Rough figures, taken from calculations and perturbed at random

- β-Ga2O3, S on O's site next to a vacancy of Ga: approximate HSE06 (remark: S_O–v_Ga can rearrange into a lower defect) energy of the 0/-1 transition above the valence band top 2.68 eV
- WS2, interstitial Si atoms with charge +2, bulk 2H: approximate HSE06 (remark: r2SCAN's barrier changed by -0.11 eV from the smaller supercell to the larger, so it may not be converged in the cell's size) hopping barrier for long-range diffusion (within the (0 0 1) plane) 1.42 eV
- baddeleyite-type HfO2, single N atom replacing O immediately neighbouring Si occupying one Hf site: approximate HSE06 (remark: some electrons of N_O–Si_Hf(-2) may be the host's own; some electrons of N_O–Si_Hf(-3) may be the host's own) thermodynamic charge transition level (-2/-3) from the valence band 5.34 eV
- α-quartz GeO2 in P3121, nearest-neighbor pair of a P atom occupying a Ge site and N at an O site: approximate HSE06 (remark: the host may rearrange around P_Ge(-1)) Fermi-level-dependent binding energy at the conduction band's bottom 1.09 eV